# Surrogate-model predictions (not simulated directly)

amorphous Ti53Al21K14Ta12 oxide
functional: ML-r2SCAN with HSE06's shift
remark: a learned potential made the glass; this method failed a lab check
estimated Tauc gap: 4.3 eV

amorphous Ge7S77Si16
functional: ML-r2SCAN with HSE06's shift
remark: a learned potential made the glass; this method failed a lab check
estimated Tauc gap: 2.5 eV

Pb25Hf16.7O58.3 glass
functional: ML-r2SCAN with HSE06's shift
remark: a learned potential made the glass; this method failed a lab check
estimated Tauc gap: 3.0 eV

amorphous La58Sc27Zr15 oxide
functional: ML-r2SCAN with HSE06's shift
remark: a learned potential made the glass; this method failed a lab check
estimated Tauc gap: 5.2 eV

Si25.6Ca12.4B5Al2.7O11.9N42.3 glass
functional: ML-r2SCAN with HSE06's shift
remark: a learned potential made the glass; this method failed a lab check
estimated Tauc gap: 4.5 eV

Pb43.5Si4.3O52.2 glass
functional: ML-r2SCAN with HSE06's shift
remark: a learned potential made the glass; this method failed a lab check
estimated Tauc gap: 2.8 eV

La32B6.7Si5.8O27.8N27.8 glass
functional: ML-r2SCAN with HSE06's shift
remark: a learned potential made the glass; this method failed a lab check
estimated Tauc gap: 3.1 eV

arsenic-tellurium glass (28 at.% As and 72 at.% Te)
functional: ML-r2SCAN with HSE06's shift
remark: a learned potential made the glass; this method failed a lab check
estimated Tauc gap: 0.6 eV

Ta15.6Ti5.9Al5.5Ga5.5O67.4 glass
functional: ML-r2SCAN with HSE06's shift
remark: a learned potential made the glass; this method failed a lab check
estimated Tauc gap: 4.5 eV

Ti16.4Nb8.3Ta6.2O69.1 glass
functional: ML-r2SCAN with HSE06's shift
remark: a learned potential made the glass; this method failed a lab check
estimated Tauc gap: 4.1 eV

germanium-arsenic-antimony-selenium glass (26 at.% Ge, 21 at.% As, 24 at.% Sb and 29 at.% Se)
functional: ML-r2SCAN with HSE06's shift
remark: a learned potential made the glass; this method failed a lab check
estimated Tauc gap: 0.6 eV

Zr15.8Ti12.4La6.2O65.6 glass
functional: ML-r2SCAN with HSE06's shift
remark: a learned potential made the glass; this method failed a lab check
estimated Tauc gap: 4.4 eV

Hf37.5Y1.2O30.7N30.7 glass
functional: ML-r2SCAN with HSE06's shift
remark: a learned potential made the glass; this method failed a lab check
estimated Tauc gap: 3.2 eV

antimony-tellurium-sulfur glass (12 at.% Sb, 71 at.% Te and 17 at.% S)
functional: ML-r2SCAN with HSE06's shift
remark: a learned potential made the glass; this method failed a lab check
estimated Tauc gap: 0.6 eV

Al37.5Zr4.5Mg3.2O27.4N27.4 glass
functional: ML-r2SCAN with HSE06's shift
remark: a learned potential made the glass; this method failed a lab check
estimated Tauc gap: 3.9 eV

Y14.5Al14.1Si9.5O61.9 glass
functional: ML-r2SCAN with HSE06's shift
remark: a learned potential made the glass; this method failed a lab check
estimated Tauc gap: 6.1 eV